cubic H$_6$LaNaRu(100) slab [F-43m] by ML-r2SCAN => E$_{surf}$ 0.78 J/m²
amorphous BiZnSrON (25.9 at.% Bi, 12 at.% Zn, 12 at.% Sr, 25.1 at.% O and 25.1 at.% N) by ML-r²SCAN+rVV10 (remark: a learned potential made the glass) => mass density (ρ) 6.63 g/cc
Si0.21875Ge0.78125/Cd0.8125Mg0.1875S on Ge(001) by ML-HSE06 with spin–orbit coupling (remark: this method failed a lab check) => E$_v$(Si$_{0.21875}$Ge$_{0.78125}$) - E$_v$(Cd$_{0.8125}$Mg$_{0.1875}$S) 1.94 eV
MgNiIn2 [Cmcm], (010) surface by an ML model of the study of adsorption in HSE06+D4 (starting from r²SCAN's structures) => HSE06+D4 adsorption energy of hydrogen -0.04 eV
Ni4RuS4 [I-42m], (211) surface by ML-r2SCAN => E$_{surf}$ 0.72 J/m²
Pb3O2(OH)2 [I-4], (110) surface by ML-r2SCAN => ionization energy 5.19 eV
monoclinic Rb$_2$SSiTe$_6$ [C2] by ML-HSE06 => predicted VBM–CBM gap 1.33 eV
Pnma NaMgF3(101) on Fddd TiSi2(111) by ML-r²SCAN+rVV10 (remark: this method failed a lab check) => work of separation W$_{sep}$ 0.62 J/m²